Estimates, from a fitted model

For each compound: ML-estimated lattice thermal conductivity [W/m·K]; ML-estimated Debye characteristic temperature [K]; ML-estimated Young's modulus [GPa]
NbCoGe = 13.8, 468, 280
Al3Sc0.31Hf0.69 = 8.2, 480, 190
Te0.9Sb2RuGe0.1 = 1.33, 237, 100
NbNi2Bi = 2.72, 192, 110
Bi3Sb2S2 = 0.67, 170, 50
NbAlMn2 = 17.3, 461, 210
GeP2Se3S3 = 1.64, 171, 21
Ge1.928Sb1.67Si0.15Te4.64Pb0.613 = 0.55, 179, 49